ML-r²SCAN+rVV10 gives amorphous Al–Au–C (25 at.% Al, 8 at.% Au and 67 at.% C, 2.823 g/cm3) (remark: a learned potential made the glass) an elastic modulus of 291 GPa.
ML-r²SCAN predicts that LaYBi2O6 (lanthanum yttrium bismuth oxide) (space group P-31c, #163) has an enthalpy of formation of -2.44 eV/atom.
ML-r²SCAN predicts that Al2ZrO5 (aluminum zirconium oxide) (space group Pnma, #62) (remark: without LO-TO splitting) has an ω_max(Γ) of 893 cm-1.
ML-r²SCAN+rVV10 predicts that amorphous zinc tin aluminum oxide (Sn/(Zn+Sn+Al) = 0.16, Al/(Zn+Sn+Al) = 0.04) (remark: a learned potential made the glass) has a mass density (ρ) of 5.74 g/cc.
an ML model of a learned potential gives amorphous Si47Sr26Sc18Al9 oxynitride with 14% N a mass density (ρ) of 3.34 g/cc.
ML-r²SCAN with HSE06 band edges gives a VB2 contact on GaSb(110) (remark: this method failed a lab check) an n-SBH of 0.23 eV.
ML-r²SCAN+rVV10 with HSE06 band edges gives single-layer ZrSe2 in contact with Os(0001) (remark: this method failed a lab check) an n-SBH of 0.39 eV.
ML-r²SCAN gives the (101) surface of BeSn(PO4)2 (space group C2) (from the bulk band edges) an ionization potential (IP) of 8.74 eV.